1. Sn-In-Al-Si-O glass (cation ratio Sn:In:Al:Si = 32:27:21:20): ML-r2SCAN+rVV10 (remark: a learned potential made the glass) formation energy E_f -2.3 eV atom⁻¹
2. amorphous Ti43La29Hf28 oxide: ML-r2SCAN+rVV10 (remark: a learned potential made the glass) formation energy E_f -3.6 eV atom⁻¹
3. amorphous Zr82Ta18 oxide: ML-r2SCAN+rVV10 (remark: a learned potential made the glass) formation energy E_f -3.5 eV atom⁻¹
4. amorphous Ge57Se26In17: ML-r2SCAN+rVV10 (remark: a learned potential made the glass) formation energy E_f -0.1 eV atom⁻¹
5. amorphous Si27W39Se34: ML-r2SCAN+rVV10 (remark: a learned potential made the glass) formation energy E_f -0.1 eV atom⁻¹
6. non-crystalline nickel-cobalt-yttrium-silicon (59 at.% Ni, 17 at.% Co, 7 at.% Y and 17 at.% Si): ML-r2SCAN (remark: a learned potential made the glass) formation energy E_f -0.2 eV atom⁻¹
7. amorphous Si57Ca43 oxynitride with 36% N: ML-r2SCAN+rVV10 (remark: a learned potential made the glass) formation energy E_f -2.5 eV atom⁻¹
8. Nb3H2 glass (density 2.213 g/cm³): ML-r2SCAN+rVV10 (remark: a learned potential made the glass) formation energy E_f 0.0 eV atom⁻¹
9. indium-tellurium-sulfur glass (27 at.% In, 52 at.% Te and 21 at.% S): ML-r2SCAN+rVV10 (remark: a learned potential made the glass) formation energy E_f -0.3 eV atom⁻¹
10. Zr-Al-Hf-Sc-O glass (cation ratio Zr:Al:Hf:Sc = 42:27:23:8): ML-r2SCAN+rVV10 (remark: a learned potential made the glass) formation energy E_f -3.6 eV atom⁻¹
11. Al/Nb-doped Ta2O5 glass (11 cation % Al and 7 cation % Nb): ML-r2SCAN+rVV10 (remark: a learned potential made the glass) formation energy E_f -3.0 eV atom⁻¹
12. non-crystalline aluminum-barium (71 at.% Al and 29 at.% Ba): ML-r2SCAN (remark: a learned potential made the glass) formation energy E_f -0.2 eV atom⁻¹
13. Nb-Zr-Al-O glass (cation ratio Nb:Zr:Al = 35:35:30): ML-r2SCAN+rVV10 (remark: a learned potential made the glass) formation energy E_f -3.2 eV atom⁻¹
14. non-crystalline iron-cobalt-yttrium-boron (50 at.% Fe, 23 at.% Co, 3 at.% Y and 24 at.% B): ML-r2SCAN (remark: a learned potential made the glass) formation energy E_f 0.0 eV atom⁻¹
15. non-crystalline iron-hafnium-yttrium-boron (67 at.% Fe, 7 at.% Hf, 6 at.% Y and 20 at.% B): ML-r2SCAN (remark: a learned potential made the glass) formation energy E_f 0.0 eV atom⁻¹
16. amorphous Ta55W27Ge10Ti8 oxide: ML-r2SCAN+rVV10 (remark: a learned potential made the glass) formation energy E_f -2.7 eV atom⁻¹
17. Si0.342C0.658:H glass (27 at.% H, density 1.965 g/cm³): ML-r2SCAN+rVV10 (remark: a learned potential made the glass) formation energy E_f 0.2 eV atom⁻¹
18. In-Hf-O glass (cation ratio In:Hf = 58:42): ML-r2SCAN+rVV10 (remark: a learned potential made the glass) formation energy E_f -2.7 eV atom⁻¹
19. germanium-selenium glass (13 at.% Ge and 87 at.% Se): ML-r2SCAN+rVV10 (remark: a learned potential made the glass) formation energy E_f 0.0 eV atom⁻¹
20. Si23.3Mg14.2Ca4.2O44.9N13.4 glass: ML-r2SCAN+rVV10 (remark: a learned potential made the glass) formation energy E_f -2.6 eV atom⁻¹
21. niobium-boron glass (52 at.% Nb and 48 at.% B): ML-r2SCAN (remark: a learned potential made the glass) formation energy E_f -0.4 eV atom⁻¹
22. amorphous Si51H28N21 at 2.368 g/cm³: ML-r2SCAN+rVV10 (remark: a learned potential made the glass) formation energy E_f -0.3 eV atom⁻¹
23. (Si0.75Sn0.25)O2 glass: ML-r2SCAN+rVV10 (remark: a learned potential made the glass) formation energy E_f -2.6 eV atom⁻¹
24. Zn-P-Ba-Al-O glass (cation ratio Zn:P:Ba:Al = 38:34:20:8): ML-r2SCAN+rVV10 (remark: a learned potential made the glass) formation energy E_f -2.5 eV atom⁻¹
25. non-crystalline cobalt-tantalum-hafnium (72 at.% Co, 17 at.% Ta and 11 at.% Hf): ML-r2SCAN (remark: a learned potential made the glass) formation energy E_f 0.0 eV atom⁻¹
26. silver-germanium-antimony-tellurium glass (17 at.% Ag, 10 at.% Ge, 18 at.% Sb and 55 at.% Te): ML-r2SCAN+rVV10 (remark: a learned potential made the glass) formation energy E_f 0.0 eV atom⁻¹
27. La24.8Si15.8O40.4N19 glass: ML-r2SCAN+rVV10 (remark: a learned potential made the glass) formation energy E_f -2.8 eV atom⁻¹
28. non-crystalline titanium-cobalt-molybdenum-boron (54 at.% Ti, 25 at.% Co, 8 at.% Mo and 13 at.% B): ML-r2SCAN (remark: a learned potential made the glass) formation energy E_f -0.1 eV atom⁻¹
29. amorphous Ge37As19S39Te5: ML-r2SCAN+rVV10 (remark: a learned potential made the glass) formation energy E_f -0.1 eV atom⁻¹
30. Al-Si-Ta-O glass (cation ratio Al:Si:Ta = 61:23:16): ML-r2SCAN+rVV10 (remark: a learned potential made the glass) formation energy E_f -3.1 eV atom⁻¹
31. IGTO glass (Sn:Ga:In = 56:30:14): ML-r2SCAN+rVV10 (remark: a learned potential made the glass) formation energy E_f -1.8 eV atom⁻¹
32. Ta-Hf-Al-O glass (cation ratio Ta:Hf:Al = 49:30:21): ML-r2SCAN+rVV10 (remark: a learned potential made the glass) formation energy E_f -3.3 eV atom⁻¹